ML-r2SCAN+rVV10 gives rhombohedral Li6Ba2SrSe6 (lithium barium strontium selenide) in R-3, #148 an atomization energy per atom of 3.9 eV atom⁻¹.
ML-r²SCAN gives V2Pd in Fmmm an atomization energy per atom of 4.7 eV atom⁻¹.
ML-r2SCAN+rVV10 gives NiIrGe2 in P21/m an atomization energy per atom of 5.5 eV atom⁻¹.
ML-r2SCAN+rVV10 gives rhombohedral CdZrBi2O6 (cadmium zirconium bismuth oxide) in R-3m, #166 an atomization energy per atom of 4.9 eV atom⁻¹.
ML-r2SCAN+rVV10 predicts that hexagonal Y10Pb3Bi3 intermetallic in P-6m2, #187 has an atomization energy per atom of 4.6 eV atom⁻¹.
ML-r²SCAN predicts that tetragonal YZnRhO (yttrium zinc rhodium oxide) in P4/nmm, #129 has an atomization energy per atom of 5.2 eV atom⁻¹.
ML-r2SCAN+rVV10 gives monoclinic Cs4NaLi3S4 (cesium sodium lithium sulfide) in Cm, #8 an atomization energy per atom of 3.2 eV atom⁻¹.
ML-r²SCAN predicts that orthorhombic BaRu2Ge2 (barium ruthenium germanide) in Fddd, #70 has an atomization energy per atom of 5.0 eV atom⁻¹.
ML-r²SCAN predicts that orthorhombic BaZn2O3 (barium zinc oxide) in Cmc21, #36 has an atomization energy per atom of 4.3 eV atom⁻¹.
ML-r²SCAN gives triclinic Be12CoO28Sb3 in P1, #1 an atomization energy per atom of 5.2 eV atom⁻¹.
ML-r2SCAN+rVV10 gives monoclinic C5H6BrTiO4S in P21/c, #14 an atomization energy per atom of 4.9 eV atom⁻¹.
ML-r²SCAN gives tetragonal Pd5Cu2Au intermetallic in I4/mmm, #139 an atomization energy per atom of 4.1 eV atom⁻¹.
ML-r2SCAN+rVV10 predicts that tetragonal Fe2OSc2Sr3Y2 in I4/mmm, #139 has an atomization energy per atom of 4.1 eV atom⁻¹.
ML-r²SCAN predicts that hexagonal GaYN2 (gallium yttrium nitride) in P63/mmc, #194 has an atomization energy per atom of 5.3 eV atom⁻¹.
ML-r²SCAN gives tetragonal CaAu8Mg4 intermetallic in I4/mmm, #139 an atomization energy per atom of 3.4 eV atom⁻¹.
ML-r²SCAN predicts that monoclinic TlCu3S2 (thallium copper sulfide) in P21/c, #14 has an atomization energy per atom of 3.6 eV atom⁻¹.
ML-r2SCAN+rVV10 predicts that hexagonal BiCuGa2Pd2Rh in P-6m2, #187 has an atomization energy per atom of 4.2 eV atom⁻¹.
ML-r²SCAN gives tetragonal Pd8Al2Se (palladium aluminum selenide) in P4/mmm, #123 an atomization energy per atom of 4.4 eV atom⁻¹.
ML-r²SCAN gives rhombohedral RbTaO3 (rubidium tantalum oxide) in R3m, #160 an atomization energy per atom of 6.3 eV atom⁻¹.
ML-r²SCAN predicts that MgSiS3 in Pnma has an atomization energy per atom of 4.1 eV atom⁻¹.
ML-r²SCAN gives tetragonal Ca2ScIr2 intermetallic in P4/mbm, #127 an atomization energy per atom of 5.0 eV atom⁻¹.
ML-r²SCAN predicts that rhombohedral CdInMgNbO6 in R3, #146 has an atomization energy per atom of 5.2 eV atom⁻¹.
ML-r²SCAN predicts that hexagonal C3SiSr in P6/mmm, #191 has an atomization energy per atom of 6.2 eV atom⁻¹.
ML-r²SCAN gives tetragonal Sr4BiPt5 intermetallic in P4/mmm, #123 an atomization energy per atom of 4.5 eV atom⁻¹.